Machine-learning estimates, not calculations

Q: What does ML-r2SCAN+rVV10 give for zirconium digermanide (010) [Cmcm] on tungsten trioxide (001) [P4/nmm] (remark: this method failed a lab check: work of separation)?
A: The work of separation is 1.76 J/m².

Task: estimate the ML-r2SCAN+rVV10 result for P4mm PbTiO3(100) on P63mc ZnS(10-10) [4H polytype].
Answer: work of separation 0.84 J/m²

Task: estimate the ML-r2SCAN+rVV10 result for I4/m Nb5Se4(100) on Fd-3m YNi2(110).
Answer: work of separation 1.79 J/m²

Task: estimate the ML-r2SCAN+rVV10 result for Pm-3m LaMg(110) on I-42d CaGeN2(001) (remark: this method failed a lab check: work of separation).
Answer: work of separation 2.63 J/m²

Q: What does ML-r2SCAN+rVV10 give for Ta₂Ni(211) [I4/mcm] on iron diselenide (001) [Pnnm] (remark: this method failed a lab check: work of separation)?
A: The work of separation is 3.79 J/m².

Task: estimate the ML-r2SCAN+rVV10 result for copper zinc germanium selenide (101) [I4̄2m] on zinc orthostannate (010) [Imma] [spinel (110)].
Answer: work of separation 1.04 J/m²

Task: estimate the ML-r2SCAN+rVV10 result for ThRh₃(100) [Pm3̄m] on copper aluminum oxide (011̄2) [R3̄m] (remark: this method failed a lab check: work of separation).
Answer: work of separation 1.6 J/m²

Task: estimate the ML-r2SCAN+rVV10 result for tantalum disulfide (0001) [P6₃/mmc] on sodium chloride (110) [Fm3̄m] (remark: this method failed a lab check: work of separation).
Answer: work of separation 0.28 J/m²

Task: estimate the ML-r2SCAN+rVV10 result for Bi₂Al₄O₉(010) [Pbam] on calcium fluoride (110) [Fm3̄m].
Answer: work of separation 0.46 J/m²

Q: What does ML-r2SCAN+rVV10 give for P63/mmc Ti(0001) on Fd-3m ZrW2(110)?
A: The work of separation is 5.01 J/m².

Task: estimate the ML-r2SCAN+rVV10 result for NdMg₂(100) [Fd3̄m] on niobium(110) [Im3̄m].
Answer: work of separation 2.59 J/m²

Task: estimate the ML-r2SCAN+rVV10 result for P6/mmm YCu5(0001) on Pm-3m NbO(100).
Answer: work of separation 3.15 J/m²

Q: What does ML-r2SCAN+rVV10 give for ScAl₃N₄(010) [Cm] [wurtzite (11-20)] on potassium sulfate (100) [Pnma]?
A: The work of separation is 0.82 J/m².

Q: What does ML-r2SCAN+rVV10 give for gold(110) [Fm3̄m] on CuAu₃(100) [Pm3̄m]?
A: The work of separation is 2.72 J/m².

Task: estimate the ML-r2SCAN+rVV10 result for Pnma PtGe(001) on I41/amd MoB(001).
Answer: work of separation 2.63 J/m²

Q: What does ML-r2SCAN+rVV10 give for barium orthovanadate (0001) [R3̄m] on Ge₂ON₂(100) [Cmc2₁]?
A: The work of separation is 0.74 J/m².